Properties predicted by machine learning.

formula & method & shortest nearest-neighbour distance across the interface [angstrom] \\
\hline
ZrTe₅(010) [Cmcm]/Ca₂Ge(001) [Pnma] interface, coincidence cell 2 & ML-r2SCAN+rVV10 & 2.75 \\
F-43m ZnTe(111)B on F-43m AlAs(110) & ML-r2SCAN+rVV10 & 2.35 \\
C(0001) [P6₃/mmc]/Ti₂N(110) [P4₂/mnm] interface & ML-r2SCAN+rVV10 & 2.22 \\
GeTe(100) [Fm3̄m]/InGaAs₂(001) [P4̄m2] [zincblende (100)] interface & ML-r2SCAN+rVV10 & 2.57 \\
IrO₂(100) [P4₂/mnm]/Ge(100) [Fd3̄m] interface & ML-r2SCAN+rVV10 & 1.83 \\
Sr₃SiO(010) [Pnma]/AgYTe₂(001) [P4̄2₁m] interface & ML-r2SCAN+rVV10 & 2.05 \\
P-4m2 AlInP2(112) [zincblende (110)] on P-3m1 La2O2S(01-11) & ML-r2SCAN+rVV10 & 1.78 \\
In(001) [I4/mmm]/WC(112̄0) [P6̄m2] interface & ML-r2SCAN+rVV10 & 2.39 \\